Estimates, from a fitted model

ML-estimated formation enthalpy [eV atom⁻¹]:
RhH4BrO4: -0.83
NbCs2Cl6: -1.97
Ag3PSe4: -0.17
LiBrO3: -0.74
NaH2NO3: -0.90
Ca2GeH4O6: -2.04
Ag0.4Na0.6GdF4: -3.65
Au2Se3: 0.00